Every entry in this file is a machine-learned estimate of what the listed functional would return, not a calculated or measured result. Some random noise has been added.

Checked the ML-estimated HSE06 binding energy (separated minus paired, all defects neutral) for a single Mn atom replacing Si adjacent to a substitutional vanadium atom in silicon and got 2.7 eV.
Question: For the In_Si substitutional defect placed at the amorphous Al0.5Ca0.5O0.91N0.23-on-Si3Ge(001) interface (remark: an idealized interface; a learned potential made the glass), what is the segregation energy in ML-estimated r2SCAN? Answer: -0.4 eV.
We consider a defect pair in SiGe, ordered as zinc blende (the real alloy is random) with the Br-on-Si substitution next to an extra Fe atom between lattice sites (remark: all defects neutral), for which the ML-estimated HSE06 defect-pair binding energy is about 1.6 eV.
Note on a substitutional In atom at the buried interface of La-covered SiGe(110) (remark: an idealized interface): interfacial dopant segregation energy with ML-estimated r2SCAN is about -0.9 eV.
For the pairing energy (isolated neutral defects minus neutral pair, positive if bound) of a single Co interstitial adjacent to Zn occupying one Ge site in Ge (Fd-3m), ML-estimated HSE06 yields about 1.40 eV.
Method: ML-estimated r2SCAN; property: relaxed interfacial work of separation; structure: the Sn(100)/OsB2(210) (ruthenium diboride structure) boundary decorated with F impurities at 4.2e14 cm⁻² (remark: not checked against measurements); value: 0.7 J/m².
Within the ML-estimated HSE06 approximation, the association energy (energy released on pairing, with all species neutral) for the Mo_i defect as a nearest neighbour of a single F atom replacing O in LaAlO3 (R-3c) takes the value 0.3 eV.
We report the ML-estimated r2SCAN work of separation (relaxed, with the impurity staying on whichever surface gives the lower energy) for the Sb(0001)-on-Nb-ended NbB2(0001) (aluminium diboride structure) interface carrying O at an areal density of 2.8 nm^-2 (remark: not checked against measurements) as 1.1 J/m².
What does ML-estimated HSE06 give for the neutral-pair binding energy (positive when the pair is more stable than its separate neutral parts) of the nearest-neighbour configuration of In on the Si sublattice and a single Ru interstitial in Si? 1.7 eV.
